Estimated by a model fitted to DFT

## Im-3m Fe(111) on Pnma SrY2O4(100)
ML-r2SCAN+rVV10 results
remark: this method failed a lab check: work of separation
ideal work of separation: 0.9 J m-2

## MoSi2(101) (I4/mmm) deposited on ThTe(100) (Pm-3m)
ML-r2SCAN+rVV10 results
ideal work of separation: 3.6 J m-2

## MoC(10-10) (P-6m2) deposited on TiPtGe(100) (F-43m)
ML-r2SCAN+rVV10 results
remark: this method failed a lab check: work of separation
ideal work of separation: 3.6 J m-2

## Os(0001) (P63/mmc) deposited on ScTe(10-10) (P63/mmc)
ML-r2SCAN+rVV10 results
ideal work of separation: 1.7 J m-2

## I4/m Ti5Te4(110) on F-43m BeSe(100)
ML-r2SCAN+rVV10 results
remark: this method failed a lab check: work of separation
ideal work of separation: 0.6 J m-2

## InTe(100) (Fm-3m) deposited on Ca4P2O(001) (I4/mmm)
ML-r2SCAN+rVV10 results
remark: this method failed a lab check: work of separation
ideal work of separation: 0.9 J m-2

## RuO2(100) (P42/mnm) deposited on ZrSi2(001) (Cmcm)
ML-r2SCAN+rVV10 results
ideal work of separation: 3.6 J m-2

## Bi2Sn2O7(110) (Fd-3m) deposited on PbSe(110) (Fm-3m)
ML-r2SCAN+rVV10 results
ideal work of separation: 0.4 J m-2

## Re-ended ReB2(0001)/Pb(111) interface
ML-r2SCAN+rVV10 results
remark: this method has passed no lab check, and failed one on pairs that react
ideal work of separation: 2.5 J m-2

## Ir2Si(001) (Pnma) deposited on ZrGe2(001) (Cmcm)
ML-r2SCAN+rVV10 results
ideal work of separation: 3.4 J m-2

## IrSi(101) (Pnma) deposited on BaAl2Te4(100) (P4/nbm)
ML-r2SCAN+rVV10 results
remark: this method failed a lab check: work of separation
ideal work of separation: 0.7 J m-2

## Mo(110) (Im-3m) deposited on Sc3InN(100) (Pm-3m)
ML-r2SCAN+rVV10 results
ideal work of separation: 3.5 J m-2

## Ta5Ge3(110) (I4/mcm) deposited on LuRh2(110) (Fd-3m)
ML-r2SCAN+rVV10 results
ideal work of separation: 4.9 J m-2

## Fm-3m Ac(111) on Fd-3m Si(110)
ML-r2SCAN+rVV10 results
remark: this method failed a lab check: work of separation
ideal work of separation: 2.7 J m-2

## BAs(110) (F-43m) deposited on GeO2(10-11) (P3121)
ML-r2SCAN+rVV10 results
ideal work of separation: 1.4 J m-2

## Nb-ended NbB2(0001)/Zn(0001) interface
ML-r2SCAN+rVV10 results
remark: this method has passed no lab check, and failed one on pairs that react
ideal work of separation: 3.4 J m-2